Estimated by a model fitted to DFT

When GdAlO3(001) deposited on GeSe(001) is calculated with ML-predicted r2SCAN+rVV10, the work of separation per unit area is 0.61 J m-2.
We ran ML-predicted r2SCAN+rVV10 on ZrMo2(111) deposited on TaB2(0001) and found that its work of separation per unit area is 6.58 J m-2.
We ran ML-predicted r2SCAN+rVV10 on V3Si(100) deposited on Ta5N6(10-10) and found that its work of separation per unit area is 4.68 J m-2.
When ErMg(111) deposited on tetragonal GeO2(101) is calculated with ML-predicted r2SCAN+rVV10 (remark: this method failed a lab check: work of separation), the work of separation per unit area is 4.15 J m-2.
We ran ML-predicted r2SCAN+rVV10 on Ru(10-10) deposited on LaAsTe(100) (remark: this method failed a lab check: work of separation) and found that its work of separation per unit area is 2.41 J m-2.
We ran ML-predicted r2SCAN+rVV10 on TiAl3(101) deposited on Pd4S(001) and found that its work of separation per unit area is 4.87 J m-2.
When Ti2AlN(0001) deposited on Ba5Ta4O15(0001) is calculated with ML-predicted r2SCAN+rVV10 (remark: this method failed a lab check: work of separation), the work of separation per unit area is 0.59 J m-2.
We ran ML-predicted r2SCAN+rVV10 on A15 W(111) deposited on Ra(110) and found that its work of separation per unit area is 1.95 J m-2.
When Nb2B3(010) deposited on PrPt2(110) is calculated with ML-predicted r2SCAN+rVV10, the work of separation per unit area is 3.71 J m-2.
We ran ML-predicted r2SCAN+rVV10 on Sn(110) deposited on BaHfN2(001) (remark: this method failed a lab check: work of separation) and found that its work of separation per unit area is 0.97 J m-2.
We ran ML-predicted r2SCAN+rVV10 on Fm-3m Ni(100) on Immm Rb2PtS2(011) (remark: this method failed a lab check: work of separation) and found that its work of separation per unit area is 1.21 J m-2.
We ran ML-predicted r2SCAN+rVV10 on I41/amd WB(001) on Cmcm HfGe2(001) and found that its work of separation per unit area is 2.84 J m-2.
When Pm-3m Ti3AlN(100) on Pnma Ir2Si(001) is calculated with ML-predicted r2SCAN+rVV10, the work of separation per unit area is 4.29 J m-2.
We ran ML-predicted r2SCAN+rVV10 on Pt(111) deposited on Bi2O3(010) (remark: this method failed a lab check: work of separation) and found that its work of separation per unit area is 0.97 J m-2.
When PtSe2(0001) deposited on MnIr(110) is calculated with ML-predicted r2SCAN+rVV10, the work of separation per unit area is 1.82 J m-2.
When FePt(001) deposited on TmAu(100) is calculated with ML-predicted r2SCAN+rVV10, the work of separation per unit area is 3.84 J m-2.
We ran ML-predicted r2SCAN+rVV10 on P-6m2 MoC(11-20) on I-42d CuGaS2(103) (remark: this method failed a lab check: work of separation) and found that its work of separation per unit area is 2.48 J m-2.
We ran ML-predicted r2SCAN+rVV10 on Nb3Sn(100) deposited on Nb(110) and found that its work of separation per unit area is 3.99 J m-2.
We ran ML-predicted r2SCAN+rVV10 on Au(110) deposited on TiTc(110) and found that its work of separation per unit area is 3.33 J m-2.
We ran ML-predicted r2SCAN+rVV10 on Ta3B2(110) deposited on TiGe2(001) and found that its work of separation per unit area is 4.29 J m-2.
We ran ML-predicted r2SCAN+rVV10 on TaMoN(001) deposited on SnO2(100) (remark: this method failed a lab check: work of separation) and found that its work of separation per unit area is 2.17 J m-2.
We ran ML-predicted r2SCAN+rVV10 on PrPt2(100) deposited on TiO2(112) (I41/amd) (remark: this method failed a lab check: work of separation) and found that its work of separation per unit area is 2.14 J m-2.
When P-4m2 AlGaAs2(112) [zincblende (110)] on Fd-3m ZnGa2O4(110) is calculated with ML-predicted r2SCAN+rVV10, the work of separation per unit area is 1.43 J m-2.
We ran ML-predicted r2SCAN+rVV10 on Zr(0001) deposited on LaCu2(10-11) and found that its work of separation per unit area is 2.71 J m-2.
We ran ML-predicted r2SCAN+rVV10 on the Zn(0001)/TiC(001) interface (remark: this method has passed no lab check, and failed one on pairs that react) and found that its interface separation energy is 1.79 J m-2.
When I-42m Cu2CdSiTe4(001) on I-42m Cu2HgSiTe4(001) is calculated with ML-predicted r2SCAN+rVV10, the work of separation per unit area is 0.57 J m-2.
We ran ML-predicted r2SCAN+rVV10 on ThTe(110) deposited on HoHg(110) and found that its work of separation per unit area is 2.04 J m-2.
We ran ML-predicted r2SCAN+rVV10 on HfIr3(100) deposited on LaMg3(110) and found that its work of separation per unit area is 4 J m-2.
We ran ML-predicted r2SCAN+rVV10 on LaSeF(10-10) deposited on KZnF3(110) and found that its work of separation per unit area is 0.52 J m-2.
We ran ML-predicted r2SCAN+rVV10 on CuAu(001) deposited on BaO(100) (remark: this method failed a lab check: work of separation) and found that its work of separation per unit area is 1.28 J m-2.
We ran ML-predicted r2SCAN+rVV10 on ZrB12(100) deposited on InAs(100) (remark: this method failed a lab check: work of separation) and found that its work of separation per unit area is 1.61 J m-2.
When Fm-3m Pd(100) on Pm-3m HoRh(111) is calculated with ML-predicted r2SCAN+rVV10, the work of separation per unit area is 3.88 J m-2.